Q: What does ML-HSE06+SOC give for a Ga0.6875In0.3125As/AlP0.8125As0.1875 heterostructure (substrate: GaAs(001)) (remark: this method failed a lab check)?
A: The VBM of In0.3125Ga0.6875As relative to AlAs0.1875P0.8125 is 0.96 eV.

Task: estimate the ML-HSE06+SOC result for a Ga0.3125Al0.6875Sb/In0.6875Al0.125Ga0.1875As0.1875P0.8125 heterostructure (substrate: GaSb(001)) (remark: this method failed a lab check).
Answer: VBM of Al0.6875Ga0.3125Sb relative to In0.6875Al0.125Ga0.1875As0.1875P0.8125 0.44 eV

Task: estimate the ML-HSE06+SOC result for an AlP0.8125As0.1875/Ga0.6875In0.3125P heterostructure (substrate: ZnSe(001)) (remark: this method failed a lab check).
Answer: VBM of AlAs0.1875P0.8125 relative to In0.3125Ga0.6875P -0.40 eV

Q: What does ML-HSE06+SOC give for an In0.6875Ga0.3125As0.5P0.5/Mg0.9375Hg0.0625S heterostructure (substrate: InP(001)) (remark: this method failed a lab check)?
A: The VBM of In0.6875Ga0.3125As0.5P0.5 relative to Hg0.0625Mg0.9375S is 1.77 eV.

Task: estimate the ML-HSE06+SOC result for a GaSb0.25As0.75/Al0.6875Ga0.3125As0.6875Sb0.3125 heterostructure (substrate: InAs0.5625P0.4375(001)) (remark: this method failed a lab check).
Answer: VBM of GaAs0.75Sb0.25 relative to Al0.6875Ga0.3125As0.6875Sb0.3125 0.32 eV

Q: What does ML-HSE06+SOC give for a Sn0.125Ge0.875/Ge0.3125Si0.6875 heterostructure (substrate: Si(001)) (remark: this method failed a lab check)?
A: The VBM of Ge0.875Sn0.125 relative to Si0.6875Ge0.3125 is 0.99 eV.

Q: What does ML-HSE06+SOC give for Cd0.8125Mg0.1875Se/Cd0.75Mg0.25Te on MgSe0.1875Te0.8125(110) (remark: this method failed a lab check)?
A: The VBM of Cd0.8125Mg0.1875Se relative to Cd0.75Mg0.25Te is -0.69 eV.

Q: What does ML-HSE06+SOC give for In0.125Al0.875As/Ge on Ge(001) (remark: this method failed a lab check)?
A: The VBM of In0.125Al0.875As relative to Ge is -1.06 eV.

Q: What does ML-HSE06+SOC give for a GaSb0.75As0.25/Ga0.875Al0.125Sb heterostructure (substrate: InAs(110)) (remark: this method failed a lab check)?
A: The VBM of GaAs0.25Sb0.75 relative to Al0.125Ga0.875Sb is -0.03 eV.

Q: What does ML-HSE06+SOC give for an In0.125Al0.5Ga0.375As/Ga0.875In0.125As heterostructure (substrate: In0.1875Ga0.8125As(001)) (remark: this method failed a lab check)?
A: The VBM of In0.125Al0.5Ga0.375As relative to In0.125Ga0.875As is -0.28 eV.

Task: estimate the ML-HSE06+SOC result for In0.0625Al0.9375Sb/In0.375Al0.25Ga0.375P on GaAs(001) (remark: this method failed a lab check).
Answer: VBM of In0.0625Al0.9375Sb relative to In0.375Al0.25Ga0.375P 1.34 eV

Q: What does ML-HSE06+SOC give for a Ga0.3125Al0.6875Sb/Ga0.875Al0.125Sb heterostructure (substrate: GaSb(001)) (remark: this method failed a lab check)?
A: The VBM of Al0.6875Ga0.3125Sb relative to Al0.125Ga0.875Sb is -0.25 eV.

Task: estimate the ML-HSE06+SOC result for In0.8125Al0.1875As0.75Sb0.25/In0.25Al0.1875Ga0.5625As0.125Sb0.875 on GaSb(001) (remark: this method failed a lab check).
Answer: VBM of In0.8125Al0.1875As0.75Sb0.25 relative to In0.25Al0.1875Ga0.5625As0.125Sb0.875 -0.37 eV

Q: What does ML-HSE06+SOC give for a Ga0.4375In0.5625As/Ga0.6875In0.3125Sb heterostructure (substrate: InP(001)) (remark: this method failed a lab check)?
A: The VBM of In0.5625Ga0.4375As relative to In0.3125Ga0.6875Sb is -0.95 eV.

Task: estimate the ML-HSE06+SOC result for an Al0.4375In0.5625As/In0.1875Al0.8125As0.5Sb0.5 heterostructure (substrate: InAs0.5625P0.4375(001)) (remark: this method failed a lab check).
Answer: VBM of In0.5625Al0.4375As relative to In0.1875Al0.8125As0.5Sb0.5 -0.21 eV

Task: estimate the ML-HSE06+SOC result for a Ga0.5In0.5As/Ga0.25In0.75P heterostructure (substrate: GaAs(001)) (remark: this method failed a lab check).
Answer: VBM of In0.5Ga0.5As relative to In0.75Ga0.25P 0.55 eV

Task: estimate the ML-HSE06+SOC result for an aluminum arsenide/Al0.25In0.75P heterostructure (substrate: In0.625Ga0.375P(001)) (remark: this method failed a lab check).
Answer: VBM of AlAs relative to In0.75Al0.25P 0.05 eV

Q: What does ML-HSE06+SOC give for a Ga0.5625In0.4375As/Al0.9375Ga0.0625As0.0625Sb0.9375 heterostructure (substrate: InP(001)) (remark: this method failed a lab check)?
A: The VBM of In0.4375Ga0.5625As relative to Al0.9375Ga0.0625As0.0625Sb0.9375 is -0.40 eV.

Q: What does ML-HSE06+SOC give for GaAs/Si0.3125Ge0.6875 on GaAs(110) (remark: this method failed a lab check)?
A: The VBM of GaAs relative to Si0.3125Ge0.6875 is -0.37 eV.

Q: What does ML-HSE06+SOC give for Al0.3125Ga0.6875As/In0.3125Ga0.6875As on GaAs(001) (remark: this method failed a lab check)?
A: The VBM of Al0.3125Ga0.6875As relative to In0.3125Ga0.6875As is -0.31 eV.

Task: estimate the ML-HSE06+SOC result for Hg0.25Zn0.4375Cd0.3125Se/In0.4375Al0.1875Ga0.375P on In0.1875Al0.8125P(001) (remark: this method failed a lab check).
Answer: VBM of Hg0.25Zn0.4375Cd0.3125Se relative to In0.4375Al0.1875Ga0.375P 0.12 eV

Q: What does ML-HSE06+SOC give for In0.375Ga0.625As/In0.4375Ga0.5625Sb on GaAs(001) (remark: this method failed a lab check)?
A: The VBM of In0.375Ga0.625As relative to In0.4375Ga0.5625Sb is -1.13 eV.

Q: What does ML-HSE06+SOC give for an In0.25Ga0.75As0.3125Sb0.6875/InP0.625As0.375 heterostructure (substrate: InAs0.9375Sb0.0625(110)) (remark: this method failed a lab check)?
A: The VBM of In0.25Ga0.75As0.3125Sb0.6875 relative to InAs0.375P0.625 is 0.64 eV.

Q: What does ML-HSE06+SOC give for an In0.25Al0.5625Ga0.1875As/In0.25Al0.5Ga0.25As0.9375Sb0.0625 heterostructure (substrate: GaAs(001)) (remark: this method failed a lab check)?
A: The VBM of In0.25Al0.5625Ga0.1875As relative to In0.25Al0.5Ga0.25As0.9375Sb0.0625 is -0.17 eV.

Q: What does ML-HSE06+SOC give for a Sn0.03125Si0.96875/Ge0.4375Si0.5625 heterostructure (substrate: Ge(001)) (remark: this method failed a lab check)?
A: The VBM of Si0.96875Sn0.03125 relative to Si0.5625Ge0.4375 is -0.17 eV.

Task: estimate the ML-HSE06+SOC result for a Cd0.625Zn0.375Se/Zn0.5Mg0.5Se0.5Te0.5 heterostructure (substrate: Zn0.375Cd0.625Se(001)) (remark: this method failed a lab check).
Answer: VBM of Zn0.375Cd0.625Se relative to Zn0.5Mg0.5Se0.5Te0.5 -0.24 eV

Q: What does ML-HSE06+SOC give for a Ga0.5625Al0.4375Sb/Ga0.3125Al0.6875Sb heterostructure (substrate: GaAs(001)) (remark: this method failed a lab check)?
A: The VBM of Al0.4375Ga0.5625Sb relative to Al0.6875Ga0.3125Sb is 0.13 eV.

Task: estimate the ML-HSE06+SOC result for a ZnTe0.625Se0.375/Mg0.4375Zn0.5625S heterostructure (substrate: GaAs(001)) (remark: this method failed a lab check).
Answer: VBM of ZnSe0.375Te0.625 relative to Zn0.5625Mg0.4375S 1.88 eV

Q: What does ML-HSE06+SOC give for an In0.125Ga0.875As0.5Sb0.5/Al0.25Ga0.75As0.125Sb0.875 heterostructure (substrate: InAs0.5625P0.4375(001)) (remark: this method failed a lab check)?
A: The VBM of In0.125Ga0.875As0.5Sb0.5 relative to Al0.25Ga0.75As0.125Sb0.875 is -0.10 eV.

Task: estimate the ML-HSE06+SOC result for an Al0.25In0.75P/zinc selenide heterostructure (substrate: InP(110)) (remark: this method failed a lab check).
Answer: VBM of In0.75Al0.25P relative to ZnSe 0.27 eV

Q: What does ML-HSE06+SOC give for a gallium arsenide/AlP0.875As0.125 heterostructure (substrate: Al0.3125Ga0.6875P(001)) (remark: this method failed a lab check)?
A: The VBM of GaAs relative to AlAs0.125P0.875 is 1.22 eV.

Q: What does ML-HSE06+SOC give for an Al0.375Ga0.625As0.4375P0.5625/In0.6875Al0.25Ga0.0625As0.4375P0.5625 heterostructure (substrate: GaAs(001)) (remark: this method failed a lab check)?
A: The VBM of Al0.375Ga0.625As0.4375P0.5625 relative to In0.6875Al0.25Ga0.0625As0.4375P0.5625 is -0.15 eV.